Calculated results with some random noise added

approximate HSE06 gives the Al_Hf-Si_Hf pair in HfZrO4 (Pc) (an ordered alloy) (remark: some electrons of Al_Hf–Si_Hf(-3) may be the host's own; some electrons of Si_Hf(-2) may be the host's own) a binding energy (positive if they attract) (Fermi level at the conduction band's bottom) of 0.57 eV.
approximate HSE06 gives a germanium atom occupying a gallium site next to a Si_Ga substitution in β-Ga2O3 (C2/m) a neutral-state association energy of 0.23 eV.
approximate HSE06 gives the 1NN complex of the As-on-Si substitution with Hf substituting for Si in α-quartz SiO2 a binding energy (positive if they attract) (Fermi level at mid-gap) of 0.05 eV.
approximate HSE06 gives germanium in place of one silicon atom paired with a chromium atom at an interstitial site in c-Si a binding energy (positive if they attract) (between neutral defects) of -0.36 eV.
approximate HSE06 predicts that the La_Hf-Sr_Hf complex in polar orthorhombic HfO2 (remark: the host may rearrange around La_Hf–Sr_Hf(0)) has a E_B (neutral) of 0.27 eV.
approximate HSE06 predicts that Li on Ga's site next to interstitial H in wurtzite GaN has a binding energy with the Fermi level at the conduction band's bottom of 1.66 eV.
approximate HSE06 gives a complex of substitutional gallium on the arsenic sublattice and nitrogen replacing an arsenic atom in zinc-blende GaAs a binding energy of the complex formed via Ga_As(+1) + N_As(0) → Ga_As–N_As(+1) of 0.31 eV.
approximate HSE06 gives N occupying one B site as a nearest neighbour of the C_B substitutional defect in h-BN (P63/mmc) a binding energy (positive if they attract) (C_B(+1) + N_B(0) → C_B–N_B(+1)) of 0.18 eV.